Rough figures, taken from calculations and perturbed at random

approximate HSE06 hybrid DFT run on HfSiO4 (space group I41/amd), Ti on Hf's site next to a vacancy of Si (remark: Ti_Hf–v_Si can rearrange into a lower defect) finished: transition level below conduction band (-1/-3) = 4.75 eV
approximate HSE06 hybrid DFT run on cubic diamond (carbon), defect pair of a monovacancy and a substitutional O impurity (V_C–O_C) finished: transition level below conduction band (+2/+1) = 5.29 eV
approximate HSE06 hybrid DFT run on wurtzite aluminum nitride, defect pair of an Al vacancy and B replacing Al (V_Al–B_Al) (remark: B_Al–v_Al can rearrange into a lower defect) finished: transition level below conduction band (-2/-3) = 2.78 eV
approximate HSE06 hybrid DFT run on bixbyite In2O3 (space group Ia-3), Al on In's site next to Zn on In's site (remark: the host may rearrange around Al_In–Zn_In(+1)) finished: transition level below conduction band (+1/0) = 1.96 eV
approximate HSE06 hybrid DFT run on 4H-silicon carbide (space group No. 186), defect pair of F in an interstitial position and Sc replacing Si (F_i–Sc_Si) finished: transition level below conduction band (+1/0) = 2.14 eV
approximate HSE06 hybrid DFT run on h-BN (space group P63/mmc), Mg on B's site next to Si on B's site finished: transition level below conduction band (+1/0) = 4.39 eV
approximate HSE06 hybrid DFT run on molybdenite (molybdenum disulfide) (space group No. 194), defect pair of H in an interstitial position and Se replacing S (H_i–Se_S) finished: transition level below conduction band (0/-1) = 0.54 eV
approximate HSE06 hybrid DFT run on β-silicon nitride (space group No. 176), defect pair of Ti replacing Si and a Si-on-N antisite defect (Ti_Si–Si_N) finished: transition level below conduction band (+1/0) = 3.44 eV
approximate HSE06 hybrid DFT run on α-quartz SiO2 (space group P3221), As on Si's site next to F on O's site finished: transition level below conduction band (+2/0) = 6.2 eV
approximate HSE06 hybrid DFT run on wurtzite GaN (space group P63mc), Li on Ga's site next to S on N's site finished: transition level below conduction band (+1/0) = 2.62 eV
approximate HSE06 hybrid DFT run on silicon-I, substitutional Pt impurity (Pt_Si) finished: transition level below conduction band (+1/0) = 0.28 eV
approximate HSE06 hybrid DFT run on fluorite calcium fluoride, defect pair of a F vacancy and O replacing F (V_F–O_F) finished: transition level below conduction band (-1/-2) = 0.53 eV
approximate HSE06 hybrid DFT run on α-Al2O3 (space group R-3c), C on O's site next to Ge on Al's site (remark: C_O–Ge_Al(+4) may not be converged; C_O–Ge_Al(+3) has rearranged away from the named sites; the host may rearrange around C_O–Ge_Al(+4)) finished: transition level below conduction band (+4/+3) = 7.3 eV
approximate HSE06 hybrid DFT run on HZO (HfZrO4) (space group No. 7), defect pair of W replacing Hf and C replacing O (W_Hf–C_O), alloy in an ordered configuration finished: transition level below conduction band (0/-1) = 2.02 eV
approximate HSE06 hybrid DFT run on monoclinic gallium oxide, defect pair of Zn replacing Ga and In replacing Ga (Zn_Ga–In_Ga) finished: transition level below conduction band (0/-1) = 3.37 eV
approximate HSE06 hybrid DFT run on diamond-cubic Ge (space group Fd-3m), vacancy of Ge next to interstitial Li (remark: the atom fills the vacancy) finished: transition level below conduction band (0/-1) = 0.47 eV
approximate HSE06 hybrid DFT run on monoclinic hafnium oxide (space group No. 14), defect pair of an O vacancy and F replacing O (V_O–F_O) finished: transition level below conduction band (-1/-2) = 0.65 eV